In place of calculations or measurements, all entries below give a machine-learned model's estimate of what the named method would yield. Some random noise has been added.

Question: For P substituting for Si sitting between the Os film and the Si(111) surface (remark: an idealized interface), what is the interface segregation energy (lowest-energy interface site minus semiconductor bulk site) in surrogate r2SCAN? Answer: about -0.79 eV.
The surrogate r2SCAN functional places the interface segregation energy (lowest-energy interface site minus semiconductor bulk site) for the C-on-Ge substitution sitting between the ScPd3 film and the Ge(111) surface (remark: an idealized interface) at about -0.1 eV.
The value we adopt for the surrogate HSE06 E_bind for neutral defects (positive means attraction) of the Ca_B-Hf_i associate in cubic boron monoarsenide (F-43m) is about 2.8 eV.
The segregation energy per dopant atom that surrogate r2SCAN assigns to the W (bcc)/Si(110) heterointerface hosting a single Mo interstitial (remark: an idealized interface) is about -1.9 eV.
